Q: What does ML-r2SCAN give for the Au3PbO6(001) surface (space group C2/m)?
A: The workfunction is 5.1 eV.

Q: What does ML-r2SCAN+rVV10 give for amorphous Ge16Se61Te23 (remark: a learned potential made the glass)?
A: The mass per unit volume is 4.6 g/cc.